Estimates from a network trained on simulations for known or invented materials:

| Crystal | Symmetry | Theory | DD-r2SCANH minimum direct gap minus fundamental gap [eV] |
|---|---|---|---|
| CaWHfN4 | P1 | ML-DD-r2SCANH with spin-orbit coupling | 0.238 |
| ordered Mg0.25Hg0.75Te | I-42m | ML-DD-r2SCANH with spin-orbit coupling | 0.000 |
| Zn2Si8Ge3SbAs10 | P1 | ML-DD-r2SCANH with spin-orbit coupling | 0.125 |
| ordered Si0.8Ge0.2O2 | Pm | ML-DD-r2SCANH with spin-orbit coupling | 0.032 |
| Ra6ZrO8 | Fm-3m | ML-DD-r2SCANH with spin-orbit coupling | 0.017 |
| Ca3Mg2As2Te2 | P-3m1 | ML-DD-r2SCANH with spin-orbit coupling | 0.625 |
| Ba5Ca5Sn4Sb6P6 | P2_1/c | ML-DD-r2SCANH with spin-orbit coupling | 0.054 |
| KRbHfO3 | P2_1/m | ML-DD-r2SCANH with spin-orbit coupling | 0.033 |
| InAl(NO4)2 | C2/m | ML-DD-r2SCANH with spin-orbit coupling | 0.056 |
| YVO4 | I-4 | ML-DD-r2SCANH with spin-orbit coupling | 0.045 |
| Ca5SeS4 | R-3m | ML-DD-r2SCANH with spin-orbit coupling | 0.818 |
| Sr3Cr2O9 | R-3c | ML-DD-r2SCANH with spin-orbit coupling | 0.014 |
| Zr3CrN6 | P312 | ML-DD-r2SCANH with spin-orbit coupling | 0.124 |
| Tl5V2Ag3P2O12 | Cm | ML-DD-r2SCANH with spin-orbit coupling | 0.201 |
| Ca5Sn2P6 | Pbam | ML-DD-r2SCANH with spin-orbit coupling | 0.013 |
| NaYBr4 | P2/c | ML-DD-r2SCANH with spin-orbit coupling | 0.030 |
| ZnHf2O5 | Cc | ML-DD-r2SCANH with spin-orbit coupling | 0.055 |
| Bi2Ge2O7 | C2/m | ML-DD-r2SCANH with spin-orbit coupling | 0.079 |
| K6Ba5U2Se3S12 | Fmm2 | ML-DD-r2SCANH with spin-orbit coupling | 0.015 |
| AgRhO2 | Cmc2_1 | ML-DD-r2SCANH with spin-orbit coupling | 0.221 |
| Ag2ZrSO6 | R-3 | ML-DD-r2SCANH with spin-orbit coupling | 0.055 |
| ZnAlAsSe | Pmn2_1 | ML-DD-r2SCANH with spin-orbit coupling | 0.000 |
| Y3Ga5O12 | Fdd2 | ML-DD-r2SCANH with spin-orbit coupling | 0.007 |
| Ba2Mg3H10 | C2/m | ML-DD-r2SCANH with spin-orbit coupling | 0.296 |